Estimates, from a fitted model

# ML-estimated index n; ML-estimated band gap E_g [eV]; ML-estimated enthalpy of formation [eV per atom]; ML-estimated highest optical phonon frequency [cm-1]
Na2NiBr4(H2O)2 is 1.71 3.42 -1.17 2214
GeH8Br6N2 (space group P-3m1, #164) is 1.79 3.24 -0.61 2331
H2Se (space group Pbcm, #57) is 1.86 4.13 -0.07 3107
Zn0.986Fe0.259S0.755 is 2.82 1.73 -0.69 351
(NH4)2PdF6 is 1.49 3.62 -1.23 2684
Fe3Al5O12 is 2.01 2.55 -2.80 809
MgTc2Fe3O9 is 2.35 0.71 -1.81 729
NiGeF6 is 1.47 5.65 -2.53 654